Output of a DFT surrogate for materials that may not exist.

Compound; Space group; Case; Method; Remark; (0/−) CTL above the VBM [eV]
monoclinic RbBSe3; No. 14; arsenic-on-selenium substitution; ML-hybrid DFT (HSE06); further charges may be stable; 0.91
monoclinic Ti4Lu2O11; No. 15; aluminum-on-titanium substitution; ML-r²SCAN with HSE06 band edges; further charges may be stable; 1.12
orthorhombic SnBeAg2Se4; No. 31; vacant silver site; ML-r²SCAN with HSE06 band edges; further charges may be stable; 0.06
monoclinic TaSn2O6; No. 5; molybdenum-on-tin substitution; ML-hybrid DFT (HSE06); further charges may be stable; 2.09
trigonal SnCu2SiS4; No. 152; sulfur antisite on the tin site; ML-r²SCAN+rVV10 with HSE06 band edges; further charges may be stable; 0.57
monoclinic IrSnSe; No. 4; indium-on-tin substitution; ML-hybrid DFT (HSE06); further charges may be stable; 0.01
Li2Mo2O7; P-1; Mo vacancy; ML-r²SCAN with HSE06 band edges; further charges may be stable; 2.53
xenotime holmium phosphate; -; oxygen self-interstitial; ML-hybrid DFT (HSE06); "further charges may be stable; 4f levels left out"; 3.83
Mg2NbN3; C2/c; Li on Mg's site; ML-r²SCAN with HSE06 band edges; further charges may be stable; 0.01
monoclinic rhenium triiodide; No. 11; sulfur-on-iodine substitution; ML-hybrid DFT (HSE06); further charges may be stable; 0.95
lutetium iron garnet (Fe5Lu3O12); -; zinc-on-lutetium substitution; ML-r²SCAN with HSE06 band edges; further charges may be stable; 0.86
LiNiO2; C2/c; V on Li's site; ML-DD-RSH-CAM; further charges may be stable; 2.92